- RbCoTiS3 in P21/m, (001) surface: an ML model of the study of adsorption in HSE06 (starting from r2SCAN's structures) energy of adsorption of CO from the Heyd–Scuseria–Ernzerhof (HSE06) functional -0.38 eV
- Mg$_{23}$Ba$_{6}$ in Fm-3m, (1 0 0) surface: ML-RPBE RPBE-calculated adsorption energy E$_{ads}$ for OH -1.87 eV